Machine-learning estimates, not calculations

At the ML-estimated r²SCAN+rVV10 level, Ti-terminated PbTiO3 (100) (tetragonal perovskite structure) with a Re (0001) overlayer (remark: this method failed a lab check: a work of adhesion's change between two substrates) shows an interfacial cleavage energy of 2 J/m2.

At the ML-estimated r²SCAN+rVV10 level, NaCl-type PaAs (100) on top of trigonal Co2AlSi2 (01-11) shows a work of separation (WoS) of 2.3 J/m2.

At the ML-estimated r²SCAN+rVV10 level, cubic ZnAl2O4 (100) on top of orthorhombic CsPbBr3 (010) shows a work of separation (WoS) of 1.2 J/m2.

At the ML-estimated r²SCAN+rVV10 level, hexagonal Pm (0001) on top of monoclinic Ba2TiO4 (001) (remark: this method failed a lab check: work of separation) shows a work of separation (WoS) of 1.1 J/m2.

According to ML-estimated r²SCAN+rVV10, cubic YMg (100) on top of A15 Nb3Au (111) has a work of separation (WoS) of 3.1 J/m2.

According to ML-estimated r²SCAN+rVV10, tetragonal TaO2 (101) on top of tetragonal Ba3SiO5 (110) (remark: this method failed a lab check: work of separation) has a work of separation (WoS) of 2.4 J/m2.

At the ML-estimated r²SCAN+rVV10 level, cubic InSb (110) on top of tetragonal Ga2AsP (100) [zincblende (110)] shows a work of separation (WoS) of 0.7 J/m2.

According to ML-estimated r²SCAN+rVV10, trigonal HfSe2 (0001) on top of rhombohedral AgScO2 (0001) has a work of separation (WoS) of 0.9 J/m2.

At the ML-estimated r²SCAN+rVV10 level, Im-3m Li(100) on Pnma Nb2C(100) shows a work of separation (WoS) of 2.2 J/m2.

According to ML-estimated r²SCAN+rVV10, tetragonal TaO2 (100) on top of cubic TiW (110) [bcc (110)] has a work of separation (WoS) of 2.8 J/m2.

At the ML-estimated r²SCAN+rVV10 level, full-Heusler Co2FeAl (111) on top of NaCl-type TbAs (100) shows a work of separation (WoS) of 2.7 J/m2.

At the ML-estimated r²SCAN+rVV10 level, orthorhombic CuTe (001) on top of cubic CoSi (111) shows a work of separation (WoS) of 1.4 J/m2.

According to ML-estimated r²SCAN+rVV10, body-centered cubic Ra (110) on top of hexagonal Ta4AlC3 (0001) has a work of separation (WoS) of 1.5 J/m2.

At the ML-estimated r²SCAN+rVV10 level, fcc Cu (110) on top of tetragonal BaMoO4 (101) (remark: this method failed a lab check: work of separation) shows a work of separation (WoS) of 0.8 J/m2.

At the ML-estimated r²SCAN+rVV10 level, orthorhombic Cu2GeTe3 (010) on top of γ-Sr2GeSe4 (100) (remark: this method failed a lab check: work of separation) shows a work of separation (WoS) of 0.5 J/m2.

At the ML-estimated r²SCAN+rVV10 level, Pnma YCuS2(001) on Cccm SrGa2Te4(110) shows a work of separation (WoS) of 0.5 J/m2.

According to ML-estimated r²SCAN+rVV10, Ta(110) on TiAl-ended Ti3AlC(001) (antiperovskite structure) (remark: this method has passed no lab check, and failed one on pairs that react) has an interfacial cleavage energy of 3.6 J/m2.

At the ML-estimated r²SCAN+rVV10 level, tetragonal Ti5Te4 (110) on top of orthorhombic MgSiN2 (010) (remark: this method failed a lab check: work of separation) shows a work of separation (WoS) of 1.1 J/m2.

According to ML-estimated r²SCAN+rVV10, antifluorite Ir2P (110) on top of cubic Mg2Sn (110) (remark: this method failed a lab check: work of separation) has a work of separation (WoS) of 2.5 J/m2.

According to ML-estimated r²SCAN+rVV10, TiO2 (112) [I41/amd] on top of hexagonal Sr3GaN3 (0001) has a work of separation (WoS) of 0.9 J/m2.

According to ML-estimated r²SCAN+rVV10, ZrO2 (001) (baddeleyite structure) with a Mg (0001) overlayer (remark: this method failed a lab check: a work of adhesion's change between two substrates) has an interfacial cleavage energy of 1 J/m2.

At the ML-estimated r²SCAN+rVV10 level, cubic Pd3Sn (111) on top of body-centered cubic Na (111) shows a work of separation (WoS) of 1.5 J/m2.

At the ML-estimated r²SCAN+rVV10 level, face-centered cubic Pt (111) on top of cubic antiperovskite Ca3PN (110) (remark: this method failed a lab check: work of separation) shows a work of separation (WoS) of 1.8 J/m2.

According to ML-estimated r²SCAN+rVV10, tetragonal NbP (001) on top of cubic CsBr (100) (remark: this method failed a lab check: work of separation) has a work of separation (WoS) of 0.7 J/m2.

According to ML-estimated r²SCAN+rVV10, Pm-3m TiIr3(110) on P21/c Ca3WO6(001) (remark: this method failed a lab check: work of separation) has a work of separation (WoS) of 2 J/m2.

According to ML-estimated r²SCAN+rVV10, α-Al (111) on top of cubic PbSe (111) (remark: this method failed a lab check: work of separation) has a work of separation (WoS) of 0.5 J/m2.

At the ML-estimated r²SCAN+rVV10 level, cubic FeNi3 (111) on top of L12 Ni3Si (111) shows a work of separation (WoS) of 5 J/m2.

At the ML-estimated r²SCAN+rVV10 level, t-HfO2 (101) on top of tetragonal LuVO4 (100) shows a work of separation (WoS) of 1.5 J/m2.

According to ML-estimated r²SCAN+rVV10, marcasite-type NiSb2 (010) on top of cubic Ni3Ge (100) has a work of separation (WoS) of 2.9 J/m2.

At the ML-estimated r²SCAN+rVV10 level, P63/mmc Co(10-11) on C2/m MgV2O6(001) (remark: this method failed a lab check: work of separation) shows a work of separation (WoS) of 1.5 J/m2.

According to ML-estimated r²SCAN+rVV10, Fd-3m ZrMo2(100) on Fm-3m Pd(110) has a work of separation (WoS) of 5.4 J/m2.

According to ML-estimated r²SCAN+rVV10, P4/mmm CuAu(001) on Im-3m Nb(100) has a work of separation (WoS) of 4 J/m2.